amorphous hafnium tellurium oxide (Te/(Hf+Te) = 0.2)
functional: ML-r2SCAN+rVV10
remark: a learned potential made the glass
ρ: 8.42 g/cm3

Cu2CdSiTe4 (Cc, monoclinic)
functional: ML-HSE06+D3
predicted band-gap energy: 1.33 eV